Estimates for ideal, clean interfaces

Task: estimate the ML-estimated r2SCAN+rVV10 result for the interface between Ta(110) and spinel-structured ZnAl2O4(001) (remark: this method failed a lab check: a work of adhesion's change between two substrates).
Answer: interface separation energy 1.7 J/m²

Task: estimate the ML-estimated r2SCAN+rVV10 result for Fm-3m PaN(111) on P63mc PbI2(0001) [4H polytype] (remark: this method failed a lab check: work of separation).
Answer: work of separation per unit area 1.1 J/m²